# A fitted model's guesses (not first-principles results)

Formula, Symmetry, Functional, Band gap Eg including spin-orbit coupling (r2SCAN) [eV]
ZnTeBr6, C2, ML-r²SCAN+SOC, 2.23
hexagonal Rb3Nb3O12B2, No. 189, ML-r²SCAN+SOC, 2.64